Estimates, from a fitted model

For each compound: ML-estimated enthalpy of formation from the elements [eV atom⁻¹]; ML-estimated volume per atom [Å³]; ML-estimated fusion temperature [K]; ML-estimated incompressibility [GPa]; ML-estimated Debye θ [kelvins]
GeSb₂: -0.03 27.1 800 40.2 214
Cu₃AuSe₂: -0.16 17.57 1100 75 182
Y₂Se₂S: -2.3 25.8 1800 64 270
Si₃Pd₂: -0.39 15.39 1200 145 360
CH₂O₅ScZn (space group Imma): -2.0 10.30 1100 66 434
KB5.61Si0.06: -0.17 10.88 2100 126 848
Mn₀.₄₉Cu₀.₅₁Pt₃ (space group Pm-3m): -0.22 14.59 1700 233 267
Sb₂AlIn (space group Fm-3m): -0.17 28.3 880 52 227
K₆YOs₃Cl₂₁: -1.5 27.1 730 15.5 165
FeAg₃: 0.17 16.09 1100 105 234
Cd₂N₆: 0.53 14.73 660 38.6 237
Sc₃Cu: -0.17 21.2 1200 65 297
TiCd₂: -0.11 19.49 1200 83 250
YbHO: -2.2 11.84 1500 76 336
RbC₂ClO₂: -1.2 19.04 510 13.4 192
C₂O₃ (space group P2₁2₁2₁): -1.0 12.45 350 11.8 275
NaO₂Sm: -3.0 14.69 2200 86 408
Rb₂TiO₃: -2.7 18.71 1300 47.4 282
NZn: 0.10 11.24 1300 134 447
MgFe₂ (space group Fd-3m): 0.02 14.12 1400 103 411
BeIN: -0.44 21.6 860 22.8 220
NaMn: 0.13 24.6 810 21.9 221
MnGaPd₂: -0.58 14.65 1400 138 247
Nd₄HgS₂₅W₆: -1.0 23.3 1300 40.3 221
SnAl: 0.01 24.4 630 56 268
Mg₉V₂ (space group P2₁/c): 0.07 21.0 950 49.6 374
MgSe4: -0.57 24.6 810 32.8 226
Zn2Si2AsHO9: -2.2 11.59 1200 84 442
Fe₇GeZr₄: -0.38 14.84 1800 147 409
TbS₃: -1.6 20.9 1400 57 270
BeHClO: -1.9 12.90 660 25.9 397
TbOF: -4.2 13.45 2400 140 405